| compound | space group | system | functional | remark | result |
|---|---|---|---|---|---|
| Nd<sub>2</sub>(CN<sub>2</sub>)<sub>3</sub> (neodymium carbodiimide) | C2/m | C and N on each other's sites, charge: 0 | ML-r2SCAN | - | formation energy of a close antisite pair 2.67 eV |
| a-SiLaTiO<sub>x</sub> (Si:La:Ti = 82:13:5) | - | - | an ML model of a learned potential | - | mass per unit volume 2.72 g/cm^3 |
| HfSi2 on SiGe(001) | - | - | ML-r2SCAN | - | energy per unit interface area 1.10 J/m^2 |
| B2 Ga1 Mo2 | Pmmn | - | ML-r2SCAN | - | modulus of rigidity (G) 157 GPa |
| PtZn on a ZnO (10-10) substrate | - | - | ML-r2SCAN | - | energy per unit interface area 1.29 J/m^2 |
| Ba1 Ca1 O6 Sr1 W1 | Pmn2<sub>1</sub> | V<sub>O</sub><sup>×</sup>, O-rich conditions | ML-r2SCAN | - | ΔE<sub>f</sub> 6.08 eV |
| BeCSbAs | Cm | - | ML-r2SCAN+rVV10 | - | incompressibility 101 GPa |
| a-Si<sub>0.51</sub>Li<sub>0.32</sub>Al<sub>0.12</sub>B<sub>0.05</sub>O<sub>x</sub> | - | - | ML-r2SCAN+rVV10 | a learned potential made the glass | density (d) 2.35 g/cm^3 |
| Si/Ge<sub>0.53125</sub>Si<sub>0.46875</sub> heterojunction on a (001) Si<sub>0.0625</sub>Ge<sub>0.9375</sub> substrate | - | - | ML-HSE06 + SOC | this method failed a lab check | barrier height for holes going from Si to Si<sub>0.46875</sub>Ge<sub>0.53125</sub> -0.25 eV |
| Ga1 Hf3 Mn8(11-20) slab | P3m1 | - | ML-r2SCAN | - | electron work function 3.96 eV |
| La1 O24 Sc8 Sm7 | C2 | - | ML-r2SCAN | - | κ<sub>L</sub> (avg., isotopically pure, 300 K, r2SCAN-BTE) 3.23 W/(m·K) |
| LaCu<sub>2</sub> on a CdZnTe<sub>2</sub> (001) substrate | - | - | ML-r2SCAN with HSE06 band edges | this method failed a lab check | n-type Schottky barrier 0.16 eV |
| Ga1 N4 Sc1 Zn1 Zr1 | P1 | - | ML-r2SCAN | - | ε<sub>∞</sub> 6.84 |
| Eu1 In4 Ir1 | Pm-3m | - | ML-r2SCAN | - | Drude plasma energy ħΩ_p 3.23 eV |
| Fe4 H3 O15 P3 | C2/c | T/K = 300 | ML-r2SCAN | - | lattice thermal conductivity without isotope scattering 4.0 W/(m·K) |
| amorphous Ni42N29Nb21P8 | - | - | ML-r2SCAN | a learned potential made the glass | density (d) 7.25 g/cm^3 |
| Y3Mn4Fe3Co2 | P3m1 | - | ML-PBEsol | - | ΔH<sub>f</sub> 0.05 eV atom⁻¹ |
| CuInO<sub>2</sub> (11-20)/CuGaS<sub>2</sub> (110) interface, coincidence cell 2 | - | - | ML-r2SCAN+rVV10 | this method failed a lab check | ideal work of separation 1.02 J/m^2 |
| La3Pd2Au4 | C2/m | - | ML-r2SCAN | - | incompressibility 85 GPa |
| Mg (0001)/monolayer ZrSe<sub>3</sub> contact | - | - | ML-r2SCAN+rVV10 | - | unrelaxed work of separation W<sub>sep</sub> 1.63 J/m^2 |
| Cd1 Se1 Te4 Zn4(100) slab | Imm2 | from the bulk band edges | ML-HSE06 | - | ionization potential (IP) 5.68 eV |
| Ba1 Nb6 O16 | Amm2 | - | ML-DD-RSH-CAM with spin-orbit coupling | - | estimated VBM–CBM gap 3.92 eV |
| Al1 Be2 Ga1 Os2 | C2 | - | ML-r2SCAN | - | ΔH<sub>f</sub> -0.34 eV atom⁻¹ |
| C17H17NO3 | P21/m | - | ML-r2SCAN+rVV10 | - | conduction-band effective mass 6.5 m_e |